Values estimated by a neural network for materials that may not exist (not simulated directly):

[ML-r2SCAN meta-GGA] Li5NbO4(021) slab (Cm, monoclinic): ionization energy = 2.07 eV